Machine-learning estimates, not calculations

ML-predicted HSE06 gives the oxygen-nickel pair (O_i–Ni_i) in GaAs (gallium(III) arsenide) an E_bind for Ni_i^+ + O_i^0 → (Ni_i–O_i)^+ (positive = bound) of 0.28 eV. ML-HSE06 predicts that the nitrogen-rhenium pair (N_i–Re_Hf) in HfZrO4 (HZO) (space group #7) (ordered alloy) has an E_bind for Re_Hf^3+ + N_i^+ → (Re_Hf–N_i)^4+ (positive = bound) of 0.04 eV. surrogate HSE06 gives the nitrogen-lithium pair (N_O–Li_Al) in sapphire (aluminum oxide) (remark: shallow levels aren't counted) a (+/0) donor level above the valence band of 2.13 eV. ML-predicted HSE06 gives the tungsten-nitrogen pair (W_In–N_P) in InP (indium(III) phosphide) an E_bind for E_F at midgap (positive = bound) of 0.4 eV. ML-predicted HSE06 predicts that the sulfur-chlorine pair (S_O–Cl_O) in antiferrodistortive STO has an E_bind for Cl_O^+ + S_O^0 → (Cl_O–S_O)^+ (positive = bound) of -0.06 eV. ML-HSE06 gives the niobium-niobium pair (Nb_La–Nb_La) in hexagonal lanthana an E_bind for E_F at midgap (positive = bound) of 0.17 eV. estimated HSE06 gives the phosphorus-magnesium pair (P_Ti–Mg_Ti) in rutile titania (space group #136) (remark: shallow levels aren't counted) a (+/-) transition level above the valence band of 0.51 eV. ML-estimated HSE06 predicts that Mo on Si's site next to Sr on Si's site in Si2N2O (space group Cmc21) (remark: shallow levels aren't counted) has a (2+/+) double donor level above the valence band of 0.8 eV. estimated HSE06 predicts that Sr on Ge's site next to interstitial Fe in rutile GeO2 (space group P42/mnm) has an E_bind for Sr_Ge^- + Fe_i^2+ → (Sr_Ge–Fe_i)^+ (positive = bound) of 2.51 eV. surrogate HSE06 predicts that the sodium-fluorine pair (Na_i–F_O) in alpha-quartz silicon dioxide (space group #154) has an E_bind for neutral defects (positive = bound) of 4.2 eV. ML-estimated HSE06 gives K on Zr's site next to interstitial Mn in monoclinic ZrO2 (space group P21/c) an E_bind for neutral defects (positive = bound) of 6.07 eV. ML-predicted HSE06 predicts that the fluorine-carbon pair (F_O–C_O) in cassiterite (stannic oxide) has an E_bind for C_O^4+ + F_O^+ → (C_O–F_O)^5+ (positive = bound) of -1.06 eV.